Estimated by a model fitted to DFT

Compound; Functional; Separation work [J/m2]
C2/c CaGa4O7(100) on Cmc21 Al4CO4(010); estimated r2SCAN+rVV10; 1.9